Output of a DFT surrogate for materials that may not exist:

ML-r²SCAN run on MgMnFe4 (F-43m) finished: interband ε_2 at 1.5 eV = 22
ML-r²SCAN run on HfZrGa8Sn8 (I4/mmm, #139) finished: interband ε_2 at 1.5 eV = 50